* junction between InSb<sub>0.125</sub>P<sub>0.875</sub> and InAs grown on GaAs(001): ML-HSE06 + SOC (remark: this method failed a lab check) electron barrier from the first layer into the second -0.38 eV
* junction between In<sub>0.5</sub>Ga<sub>0.5</sub>As<sub>0.9375</sub>Sb<sub>0.0625</sub> and Mg<sub>0.5</sub>Hg<sub>0.5</sub>Se grown on CdSe<sub>0.5</sub>Te<sub>0.5</sub>(001): ML-HSE06 + SOC (remark: this method failed a lab check) hole barrier from the first layer into the second 0.90 eV
* a-Si<sub>23.3</sub>B<sub>17.6</sub>O<sub>31.3</sub>N<sub>27.8</sub>: ML-r2SCAN with HSE06's shift (remark: a learned potential made the glass; this method failed a lab check) predicted Tauc gap 5.07 eV
* amorphous arsenic-selenium-sulfur (25 at.% As, 53 at.% Se and 22 at.% S): ML-r2SCAN+D3 (remark: a learned potential made the glass) predicted gap without tail states 1.73 eV
* Ta<sub>2</sub>RbTe<sub>4</sub> (P2/m, No. 10): ML-r2SCAN predicted band gap 0.00 eV
* amorphous La0.6Y0.4O1.5 on 4H-SiC: ML-r2SCAN with hybrid band edges (remark: a learned potential made the glass; this method failed a lab check) electron barrier 0.00 eV
* Zn<sub>4</sub>Nb<sub>5</sub> (C2/m, No. 12): ML-r2SCAN plasma frequency 3.59 eV
* hexagonal BaAgP(0001)/cubic SiGe(110) stack: ML-r2SCAN+rVV10 with HSE06 band edges valence offset (film less substrate) 0.26 eV
* GeSi<sub>2</sub> (Cmcm, No. 63), Pt atom occupying a Ge lattice site: ML-r2SCAN with HSE06 band edges (remark: further charges may be stable) transition level above valence band (0/-1) 0.68 eV
* C<sub>11</sub>H<sub>11</sub>BrN<sub>5</sub>O<sub>7</sub>Re (P-1, No. 2): ML-r2SCAN+rVV10 predicted band gap 2.47 eV
* P63/mmc Re(0001) on Pnna SnWO4(010): ML-r2SCAN+rVV10 with HSE06 band edges (remark: this method failed a lab check) electron barrier 0.12 eV
* Na6Hf2O7 (C2/c): ML-r2SCAN shear modulus 47.7 GPa
* CaLiP (P-62m, No. 189), carriers: electrons: ML-HSE06 with spin-orbit coupling where it matters, over all directions electron effective mass 0.43 m_e
* monoclinic NbAs<sub>2</sub>(20-1)/orthorhombic AuSn<sub>4</sub>(010): ML-r2SCAN+rVV10 (remark: this method failed a lab check) work of separation 1.24 J/m²
* interface between HfPt<sub>3</sub> and InGaP<sub>2</sub>(110): ML-r2SCAN with HSE06 band edges (remark: this method failed a lab check) electron barrier 0.81 eV
* Zr<sub>2</sub>ScSb (I4/mcm, No. 140): ML-r2SCAN formation energy -0.58 eV/atom
* AlMnGe<sub>2</sub> (P4<sub>2</sub>/mnm, No. 136): ML-r2SCAN bulk modulus 82 GPa
* CoLiRb<sub>2</sub>F<sub>6</sub> (Immm, No. 71): ML-HSE06 predicted band gap 4.02 eV
* ScBeAuMgNaSe<sub>5</sub> (R3m, No. 160): ML-r2SCAN bulk modulus 54 GPa
* tetragonal TaP(101) on top of 4H SiC(0001)A: ML-r2SCAN+rVV10 with HSE06 band edges (remark: this method failed a lab check) electron barrier 1.34 eV
* aluminum-silicon metallic glass (84 at.% Al and 16 at.% Si): ML-r2SCAN (remark: a learned potential made the glass) density 3.60 g/cm³
* InCuZnHf (F-43m, No. 216): ML-PBEsol bulk modulus 124 GPa
* HgLaO<sub>3</sub> (C2/c, No. 15), (201) surface plane: ML-r2SCAN+U ionization potential 5.62 eV
* SnZnLi<sub>2</sub>S<sub>4</sub> (P-42m, No. 111): ML-r2SCAN hole mass 1.08 m_e
* junction between In<sub>0.125</sub>Al<sub>0.375</sub>Ga<sub>0.5</sub>N and Al<sub>0.875</sub>In<sub>0.125</sub>N grown on GaN(10−10): ML-HSE06 + SOC (remark: this method failed a lab check) electron barrier from the first layer into the second 0.48 eV
* amorphous aluminum-selenium-sulfur (5 at.% Al, 72 at.% Se and 23 at.% S): ML-r2SCAN (remark: a learned potential made the glass) static dielectric constant 7.23
* Mg4Au5Zn (P4/mmm): ML-r2SCAN shear modulus 29.9 GPa
* Ca<sub>2</sub>OBr<sub>2</sub> (P2<sub>1</sub>/c, No. 14), (010) surface plane: ML-r2SCAN+rVV10 surface energy 0.48 J/m2
* CuSb<sub>6</sub>PdW<sub>3</sub> (P4/m, No. 83): ML-PBEsol + SOC resistivity at 300 K 75 μΩ cm
* MoB(112) with a Ta(110) overlayer: ML-r2SCAN+rVV10 (remark: this method failed a lab check) work of separation 5.12 J/m²
* cubic KZnF<sub>3</sub>(100)/cubic CsCl(110) stack: ML-r2SCAN+rVV10 with HSE06 band edges valence offset (film less substrate) -0.98 eV
* Sr<sub>11</sub>Si<sub>2</sub>Ge<sub>5</sub>Te<sub>6</sub>S<sub>16</sub> (Cm, No. 8): ML-r2SCAN+rVV10 shear modulus 21.0 GPa